Neural-network predictions:

* LaScO3/NaTaxNb1−xO3 (x = 0.5) heterojunction, coherently strained to (001)-oriented KSbO3: an ML model of a dielectric-dependent hybrid with spin–orbit coupling (remark: this method failed a lab check) hole barrier from the first layer into the second 0.02 eV
* β-AlInxGa1−xO3 (x = 0.5)/β-Al1.5In0.25Ga0.25O3 heterojunction, coherently strained to (−201)-oriented β-AlGaO3: an ML model of a dielectric-dependent hybrid with spin–orbit coupling (remark: this method failed a lab check) hole barrier from the first layer into the second 0.46 eV
* β-Al1.5In0.25Ga0.25O3/β-(AlxGa1−x)2O3 (x = 0.625) heterojunction, coherently strained to (001)-oriented β-Ga2O3: an ML model of a dielectric-dependent hybrid with spin–orbit coupling (remark: this method failed a lab check) hole barrier from the first layer into the second -0.09 eV
* β-In0.5Ga1.5O3/β-Al0.5In0.5GaO3 on β-Ga2O3(001): an ML model of a dielectric-dependent hybrid with spin–orbit coupling (remark: this method failed a lab check) hole barrier from the first layer into the second -0.10 eV
* BaZrO3/AgTa0.5Nb0.5O3 on Ba0.5Sr0.5TiO3(001): an ML model of a dielectric-dependent hybrid with spin–orbit coupling (remark: this method failed a lab check) hole barrier from the first layer into the second -0.96 eV
* NaNbO3/LaScO3 on AgNbO3(001): an ML model of a dielectric-dependent hybrid with spin–orbit coupling (remark: this method failed a lab check) hole barrier from the first layer into the second -0.10 eV
* β-AlIn0.25Ga0.75O3/β-AlIn0.5Ga0.5O3 on β-Al0.75In0.25GaO3(001): an ML model of a dielectric-dependent hybrid with spin–orbit coupling (remark: this method failed a lab check) hole barrier from the first layer into the second -0.18 eV
* CaSnO3/KNbxSb1−xO3 (x = 0.5) heterojunction, coherently strained to (001)-oriented SrTiO3: an ML model of a dielectric-dependent hybrid with spin–orbit coupling (remark: this method failed a lab check) hole barrier from the first layer into the second -0.24 eV
* AgTaO3/Ba0.5Pb0.5TiO3 on SrTiO3(001): an ML model of a dielectric-dependent hybrid with spin–orbit coupling (remark: this method failed a lab check) hole barrier from the first layer into the second -0.43 eV
* β-(InxGa1−x)2O3 (x = 0.125)/β-Al1.25In0.25Ga0.5O3 heterojunction, coherently strained to (−201)-oriented β-Al0.25Ga1.75O3: an ML model of a dielectric-dependent hybrid with spin–orbit coupling (remark: this method failed a lab check) hole barrier from the first layer into the second 0.28 eV
* KTaO3/AgNbO3 on GdScO3(001): an ML model of a dielectric-dependent hybrid with spin–orbit coupling (remark: this method failed a lab check) hole barrier from the first layer into the second -0.90 eV
* KxAg1−xNbO3 (x = 0.5)/SrxPb1−xTiO3 (x = 0.5) heterojunction, coherently strained to (001)-oriented PbHf0.75Sn0.25O3: an ML model of a dielectric-dependent hybrid with spin–orbit coupling (remark: this method failed a lab check) hole barrier from the first layer into the second -0.38 eV
* BaSnxGe1−xO3 (x = 0.75)/SrZrxHf1−xO3 (x = 0.75) heterojunction, coherently strained to (001)-oriented BaSn0.5Ti0.5O3: an ML model of a dielectric-dependent hybrid with spin–orbit coupling (remark: this method failed a lab check) hole barrier from the first layer into the second 0.10 eV
* β-(InxGa1−x)2O3 (x = 0.25)/β-AlInxGa1−xO3 (x = 0.5) heterojunction, coherently strained to (001)-oriented β-Ga2O3: an ML model of a dielectric-dependent hybrid with spin–orbit coupling (remark: this method failed a lab check) hole barrier from the first layer into the second 0.11 eV
* SrSnO3/LaScO3 heterojunction, coherently strained to (001)-oriented PrScO3: an ML model of a dielectric-dependent hybrid with spin–orbit coupling (remark: this method failed a lab check) hole barrier from the first layer into the second -0.67 eV
* PbSnO3/BaZrxHf1−xO3 (x = 0.75) heterojunction, coherently strained to (001)-oriented CaZrO3: an ML model of a dielectric-dependent hybrid with spin–orbit coupling (remark: this method failed a lab check) hole barrier from the first layer into the second 0.85 eV